{"compound": "iron(II) chromate (FeCrO4)", "space_group": "I41md", "method": "ML-r2SCAN+U", "Im ε_inter at ħω = 5 eV": 5.74}
{"compound": "Fe12In", "space_group": "I4/mmm", "method": "ML-r2SCAN meta-GGA", "Im ε_inter at ħω = 5 eV": 5.98}
{"compound": "Zn4Ag3Mg", "space_group": "Immm", "method": "ML-r2SCAN meta-GGA", "Im ε_inter at ħω = 5 eV": 2.45}
{"compound": "Sr3Zn4NiAg2Pt", "space_group": "Amm2", "method": "ML-r2SCAN meta-GGA", "Im ε_inter at ħω = 5 eV": 3.47}
{"compound": "AgPdLa2", "space_group": "P21/m", "method": "ML-r2SCAN meta-GGA", "Im ε_inter at ħω = 5 eV": 5.84}
{"compound": "Ba2Sr3Zr3As4", "space_group": "P4/mmm", "method": "ML-r2SCAN+rVV10", "Im ε_inter at ħω = 5 eV": 6.93}
{"compound": "TiMoN", "space_group": "P63/mmc", "method": "ML-r2SCAN meta-GGA", "Im ε_inter at ħω = 5 eV": 10.5}
{"compound": "Pt3Ir4Mo", "space_group": "I4/mmm", "method": "ML-r2SCAN meta-GGA", "Im ε_inter at ħω = 5 eV": 6.32}
{"compound": "La2TaMoP3", "space_group": "Cm", "method": "ML-r2SCAN meta-GGA", "Im ε_inter at ħω = 5 eV": 9.6}
{"compound": "Zn22Co3", "space_group": "C2/m", "method": "ML-r2SCAN meta-GGA", "Im ε_inter at ħω = 5 eV": 5.83}
{"compound": "Mn4Pt2Mg3", "space_group": "C2/m", "method": "ML-r2SCAN meta-GGA", "Im ε_inter at ħω = 5 eV": 6.38}
{"compound": "BiIrLaO", "space_group": "P4/nmm", "method": "ML-r2SCAN meta-GGA", "Im ε_inter at ħω = 5 eV": 7.68}
{"compound": "Pd2ZrSr", "space_group": "P4/mmm", "method": "ML-r2SCAN meta-GGA", "Im ε_inter at ħω = 5 eV": 8.7}
{"compound": "La6PdZn5", "space_group": "Cmmm", "method": "ML-r2SCAN meta-GGA", "Im ε_inter at ħω = 5 eV": 6.84}
{"compound": "GaRu2B", "space_group": "Cmcm", "method": "ML-r2SCAN meta-GGA", "Im ε_inter at ħω = 5 eV": 10.3}
{"compound": "NiFe2Nb3", "space_group": "Cmmm", "method": "ML-r2SCAN meta-GGA", "Im ε_inter at ħω = 5 eV": 12.7}
{"compound": "Rh3ErSi2", "space_group": "P63/mmc", "method": "ML-r2SCAN meta-GGA", "Im ε_inter at ħω = 5 eV": 7.97}
{"compound": "WBi2Er3", "space_group": "Immm", "method": "ML-r2SCAN+rVV10", "Im ε_inter at ħω = 5 eV": 10.7}
{"compound": "Zr2Hg", "space_group": "I4/mmm", "method": "ML-r2SCAN meta-GGA", "Im ε_inter at ħω = 5 eV": 7.24}
{"compound": "Ca4YIn5", "space_group": "P4/mmm", "method": "ML-r2SCAN meta-GGA", "Im ε_inter at ħω = 5 eV": 4.65}
{"compound": "Y13C67", "space_group": "P-1", "method": "ML-r2SCAN meta-GGA", "Im ε_inter at ħω = 5 eV": 3.07}
{"compound": "CrMoBe2", "space_group": "P4/mmm", "method": "ML-r2SCAN meta-GGA", "Im ε_inter at ħω = 5 eV": 8.8}
{"compound": "Hf6CuZn5", "space_group": "Immm", "method": "ML-r2SCAN meta-GGA", "Im ε_inter at ħω = 5 eV": 7.23}
{"compound": "LaPt12Sb3", "space_group": "P4/mmm", "method": "ML-r2SCAN meta-GGA", "Im ε_inter at ħω = 5 eV": 9.8}
{"compound": "ZnAu6Hf", "space_group": "C2/m", "method": "ML-r2SCAN meta-GGA", "Im ε_inter at ħω = 5 eV": 7.18}
{"compound": "V2La4N2Se", "space_group": "C2/m", "method": "ML-r2SCAN+rVV10", "Im ε_inter at ħω = 5 eV": 6.55}
{"compound": "Y3Rh4In", "space_group": "P-62c", "method": "ML-r2SCAN meta-GGA", "Im ε_inter at ħω = 5 eV": 8.03}
{"compound": "WZrB3", "space_group": "Cmcm", "method": "ML-r2SCAN meta-GGA", "Im ε_inter at ħω = 5 eV": 11.2}
{"compound": "Ca2Ru4HfGe", "space_group": "P4/mmm", "method": "ML-r2SCAN meta-GGA", "Im ε_inter at ħω = 5 eV": 9.6}
{"compound": "LaPdSi2", "space_group": "Immm", "method": "ML-r2SCAN meta-GGA", "Im ε_inter at ħω = 5 eV": 9.0}
{"compound": "Sn2GaIn2Ag", "space_group": "Ibam", "method": "ML-r2SCAN meta-GGA", "Im ε_inter at ħω = 5 eV": 2.34}
{"compound": "Zn2PtIr", "space_group": "P4/mmm", "method": "ML-r2SCAN meta-GGA", "Im ε_inter at ħω = 5 eV": 5.99}